Machine-learning estimates, not calculations

{"compound": "PtAl(100)/Ta4N5(001) junction", "method": "ML-predicted r2SCAN+rVV10", "W_sep [J m-2]": 2.13}
{"compound": "Fe3Al2Si4(010)/ZrIr3(111) junction", "method": "ML-predicted r2SCAN+rVV10", "W_sep [J m-2]": 4.02}
{"compound": "P63/mmc Co(10-10) on Pm-3m Sc3InN(111)", "method": "ML-predicted r2SCAN+rVV10", "W_sep [J m-2]": 3.8}
{"compound": "Pd7Se2(10-1)/CaCN2(01-12) junction", "method": "ML-predicted r2SCAN+rVV10", "remark": "this method failed a lab check: work of separation", "W_sep [J m-2]": 0.89}
{"compound": "Zr3AlN(010)/HfSiO4(101) junction", "method": "ML-predicted r2SCAN+rVV10", "remark": "this method failed a lab check: work of separation", "W_sep [J m-2]": 2.25}
{"compound": "film of Ca(111) on WSi2(110)", "method": "ML-predicted r2SCAN+rVV10", "remark": "this method has passed no lab check, and failed one on pairs that react", "W_sep [J m-2]": 2.17}
{"compound": "Fm-3m ScN(100) on P42/mnm GeO2(100)", "method": "ML-predicted r2SCAN+rVV10", "W_sep [J m-2]": 0.83}
{"compound": "ErMg(100)/CrB4(101) junction", "method": "ML-predicted r2SCAN+rVV10", "W_sep [J m-2]": 3.79}
{"compound": "Nb3Pt(100)/Ca(110) junction", "method": "ML-predicted r2SCAN+rVV10", "W_sep [J m-2]": 2.33}
{"compound": "Fm-3m Cu(111) on P4/nmm BiOF(001)", "method": "ML-predicted r2SCAN+rVV10", "remark": "this method failed a lab check: work of separation", "W_sep [J m-2]": 0.72}
{"compound": "ZrTe2(0001)/AuBr(001) junction", "method": "ML-predicted r2SCAN+rVV10", "remark": "this method failed a lab check: work of separation", "W_sep [J m-2]": 0.2}
{"compound": "MgSb2O6(100)/Ba2ZnAs2(010) junction", "method": "ML-predicted r2SCAN+rVV10", "W_sep [J m-2]": 1.17}
{"compound": "PdGa(100)/Hf2N2S(01-11) junction", "method": "ML-predicted r2SCAN+rVV10", "remark": "this method failed a lab check: work of separation", "W_sep [J m-2]": 1.17}
{"compound": "film of Ti(0001) on WO3(−101)", "method": "ML-predicted r2SCAN+rVV10", "remark": "this method failed a lab check: a work of adhesion's change between two substrates", "W_sep [J m-2]": 2.57}
{"compound": "Pm-3m ThTe(110) on Pm-3m LiTl(110)", "method": "ML-predicted r2SCAN+rVV10", "W_sep [J m-2]": 1.2}
{"compound": "PdGa(110)/GaAs(110) junction", "method": "ML-predicted r2SCAN+rVV10", "remark": "this method failed a lab check: work of separation", "W_sep [J m-2]": 1.46}